{"formula": "Zn(0001) coating on Sr-terminated SrHfO3(010) (orthorhombic perovskite type)", "xc": "ML-r2SCAN+rVV10 with HSE06 band edges", "Schottky barrier height for electrons [eV]": 2.36}
{"formula": "BeAl2Ta2O9", "sg": "Cc", "xc": "ML-HSE06", "predicted energy gap [eV]": 5.11}
{"formula": "LiCe3N4", "sg": "I4/mmm", "xc": "ML-r2SCAN", "bulk resistivity at room temperature [micro-ohm cm]": 99}
{"formula": "(21-31)-oriented hexagonal Mg3Rh3Au2Be surface", "sg": "#189", "xc": "ML-r2SCAN", "E_vac − EF [eV]": 4.36}
{"formula": "trigonal Mg3Sb2(0001) on top of cubic Cu3Au(111)", "xc": "ML-r2SCAN+rVV10", "remark": "this method failed a lab check", "interface separation energy [J/m²]": 1.54}
{"formula": "cubic PtIn6Al2O8", "sg": "#225", "xc": "ML-r2SCAN", "G-modulus [GPa]": 66}
{"formula": "Ba3SrIrO6", "sg": "Cm", "xc": "ML-r2SCAN", "me* [mₑ]": 6.3}
{"formula": "monoclinic Cs6P4H3NO10", "sg": "#14", "xc": "ML-r2SCANh", "optical permittivity ε_opt": 2.48}
{"formula": "orthorhombic CaLaGa3OS6", "sg": "#35", "xc": "ML-r2SCAN", "effective mass of holes [mₑ]": 1.50}
{"formula": "1T-PtTe2(0001) on a rhombohedral In6WO12(11-20) substrate", "xc": "ML-r2SCAN+rVV10 with HSE06 band edges", "remark": "this method failed a lab check", "Schottky barrier height for electrons [eV]": 1.71}
{"formula": "monoclinic TaS3(10-1) on top of stannite-type Ag2ZnSnS4(001)", "xc": "ML-r2SCAN+rVV10", "remark": "this method failed a lab check", "interface separation energy [J/m²]": 0.34}
{"formula": "triclinic La2W2O9", "case": "La-on-W antisite, optimal growth conditions for forming the defect", "xc": "ML-r2SCAN with HSE06 band edges", "remark": "further charges may be stable", "midgap formation energy [eV]": 3.70}